# Predictions of a model fitted to DFT for materials that may not exist

ML-DFT (r2SCAN) predicts that Ba3MgZrGa2Ag3 (P-42m) has a width of the hyperbolic frequency range of 0.000 eV.
ML-DFT (r2SCAN) gives Mn6V3Ga2Po (P2/m) a L* of 75.5.
ML-r2SCAN+rVV10 gives Al2BiP (I-42d) a hole effective mass mh* in the (001) plane of 0.44 m₀.
ML-r2SCAN+rVV10 and r2SCAN predicts that BaAg2ZrSe3S (P1) has a peak electromechanical coupling k² of the shear thickness mode of 3.4 %.
ML-r2SCAN and HSE06 gives K2Cu(CO3)2 (Fdd2) a maximum shear piezoelectric coefficient d of 16.0 pC/N.
ML-DFT (r2SCAN) gives BaRhF6 (P1) (T = 300 K) an anharmonic phonon linewidth as a percentage of phonon frequency (weighted by heat capacity) of 4.57.
ML-DFT (r2SCAN) predicts that Mg2NiGa2 (C2/m) has a product of resistivity and electron mean free path along the least favourable axis of 17.1 ×10⁻¹⁶ Ω m².
ML-DFT (r2SCAN) gives AgNb3O8 (C2/m) a C66 of 38.8 GPa.